Predictions of a model fitted to DFT for real and hypothetical materials.

When the (01-12) surface of Tb2AlIr3 (R-3m) is calculated with ML-DFT-r2SCAN, the r²SCAN ΔE_ads(O) is -1.8 eV.

We ran an ML model of the study of adsorption in HSE06+D4 (starting from r²SCAN+rVV10's structures) on the C₁₅H₁₂Cl₂O₂ (100) surface (P-1) and found that its E_ads of CO (HSE06+D4) is -0.2 eV.

When a (100) slab of trichromium silicide (Cr₃Si) (Pm-3n) is calculated with ML-RPBE, the Ead of S using RPBE is -2.5 eV.

We ran ML-DFT-r2SCAN on the (10-10) surface of Li6As (P63/m) and found that its r²SCAN ΔE_ads(H) is -0.7 eV.

We ran ML-RPBE on the CoBe₃ (111) surface (Pm-3m) and found that its Ead of H using RPBE is -0.6 eV.

We ran an ML model of the study of adsorption in HSE06+D4 (starting from r²SCAN's structures) on the (001) surface of NaHoTi2O6 (P21/m) and found that its HSE06+D4 adsorption energy of hydrogen is 0.4 eV.

We ran an ML model of the study of adsorption in HSE06+D4 (starting from r²SCAN's structures) on the Y₃Pt₇Au₂ (01-12) surface (R-3m) and found that its HSE06+D4 adsorption energy of fluorine is -2.1 eV.

When the Y₃Mg₅Zn₃Rh₆ (001) surface (P4/mmm) is calculated with ML-RPBE, the Ead of H using RPBE is -0.4 eV.

When the Pt₃Au (111) surface (Pm-3m) is calculated with an ML model of the study of adsorption in HSE06+D4 (starting from r²SCAN+rVV10's structures), the HSE06+D4 adsorption energy of carbon is 2.1 eV.

We ran an ML model of the study of adsorption in HSE06 (starting from r²SCAN's structures) on the MgZn₃In₂ (001) surface (P2₁2₁2₁) and found that its ΔE_H* (HSE06) is 0.3 eV.

When the MgAuInS₂ (12-30) surface (P3) is calculated with ML-RPBE, the Ead of N using RPBE is 1.7 eV.

We ran an ML model of the study of adsorption in HSE06+D4 (starting from r²SCAN's structures) on the RuZr₂C₃ (10-12) surface (P-3m1) and found that its HSE06+D4 adsorption energy of hydrogen is -0.8 eV.

We ran ML-RPBE on the (101) surface of Fe4Pd15Ag (P4/mmm) and found that its DFT-RPBE CH₃ adsorption energy is 0.8 eV.

When the TaVO₅ (010) surface (Pnma) is calculated with an ML model of the study of adsorption in HSE06 (starting from r²SCAN's structures), the E_ads of OH (HSE06) is 2.0 eV.

When the Os₃BaSb₈ (110) surface (P2/m) is calculated with ML-RPBE, the Ead of H using RPBE is -0.4 eV.

When the ZrNbB₂ (001) surface (Amm2) is calculated with ML-RPBE, the Ead of N using RPBE is -2.5 eV.

We ran ML-RPBE on the Nb₂V₂C₃ (31-1) surface (C2/m) and found that its DFT-RPBE CO adsorption energy is -1.7 eV.

When the (11-20) surface of CdAlAsS (R3m) is calculated with ML-DFT-r2SCAN, the OH adsorption energy (r2SCAN) is -0.3 eV.

We ran ML-RPBE on the In₃MgCo₂ (001) surface (P4/mmm) and found that its Ead of H using RPBE is 0.1 eV.

When the spinel ZnSc₂O₄ (100) surface is calculated with an ML model of the study of adsorption in HSE06 (starting from r²SCAN's structures), the ΔE_Cl* (HSE06) is 0.3 eV.

We ran ML-RPBE on the (110) surface of FeGa3Si2 (Pbcn) and found that its Ead of N using RPBE is -0.3 eV.

We ran an ML model of the study of adsorption in HSE06 (starting from r²SCAN's structures) on the PdIn (110) surface (Pm-3m) and found that its ΔE_H* (HSE06) is 0.0 eV.

We ran ML-RPBE on the Y₂ScPt₂In₃ (010) surface (Amm2) and found that its Ead of Cl using RPBE is -2.3 eV.

When the (11-23) surface of MgGaAl6 (R-3m) is calculated with ML-DFT-r2SCAN, the r²SCAN ΔE_ads(F) is -1.7 eV.

We ran ML-RPBE on the Ti₃Zr₅N₈ (01-12) surface (R-3m) and found that its Ead of N using RPBE is 0.7 eV.

We ran ML-RPBE on the PbPt₃O₆ (001) surface (C2) and found that its DFT-RPBE CO adsorption energy is -0.7 eV.

We ran ML-RPBE on the Ti₃Na₃O (100) surface (Fd-3m) and found that its DFT-RPBE CH₃ adsorption energy is 0.5 eV.

We ran ML-RPBE on the Ti₂PAl (10-11) surface (R-3m) and found that its Ead of Cl using RPBE is -1.9 eV.

When the (10-11) surface of Sc3Ti4N7 (R3) is calculated with ML-DFT-r2SCAN, the r²SCAN ΔE_ads(O) is -1.6 eV.

When the (11-2) surface of Sm6HNO4 (C2/m) is calculated with ML-RPBE, the Ead of O using RPBE is -2.2 eV.

We ran ML-RPBE on the ZnWN₂ (11-20) surface (R3m) and found that its Ead of H using RPBE is -0.9 eV.

We ran ML-RPBE on the Fe₂AlB₂ MAB phase (111) surface and found that its Ead of H using RPBE is -0.3 eV.